ML-r2SCAN gives an amorphous SiO2/HfO2 stack with an oxide layer whose cations are 75% boron and 25% praseodymium (remark: a learned potential made the glass; this method failed a lab check; the HfO2 is largely crystalline) a threshold shift of -0.330 V. ML-r2SCAN+rVV10 predicts that Ru (0001) in contact with TeO2 (100) (remark: this method failed a lab check) has a work of separation of 1.41 J/m². ML-r2SCAN+rVV10 with HSE06 band edges gives Pt (111) in contact with TiO2-terminated BaTiO3 (001) an electron barrier of 0.54 eV. ML-HSE06 with spin–orbit coupling gives a GaAsSb (81.25% Sb)/AlGaSb (43.75% Al) heterostructure on InP(001) (remark: this method failed a lab check) a hole barrier from the first layer into the second of 0.04 eV. ML-r2SCAN with HSE06 band edges gives BAs (001) covered by LaB6 (remark: this method failed a lab check) an electron barrier of 1.25 eV. an ML model of a learned potential predicts that Si21.9La12.9Ti4.3O39N21.9 glass has a density of 4.27 g/cm³. ML-r2SCAN gives CaSc5Ta3N14 (C2/m) a static dielectric constant of 24.9. ML-r2SCAN+rVV10 with HSE06 band edges gives Fm-3m CdO(100) on Fm-3m SnTe(100) a valence offset (film less substrate) of -2.07 eV. ML-r2SCAN gives Y5AsS6 (-112) (P1) a surface energy of 0.64 J/m2. ML-r2SCAN gives Zn24Ge9.9In6Ga3O57.2 glass (remark: a learned potential made the glass) a static dielectric constant of 12.1. ML-HSE06 gives Mn substituting for Ga in HgGa4Sb4Te (R3m) (remark: further charges may be stable) a transition level above valence band (+1/0) of 0.01 eV. ML-r2SCAN+rVV10 gives the Ca2N–single-layer GaSe interface a unrelaxed work of separation of 1.47 J/m².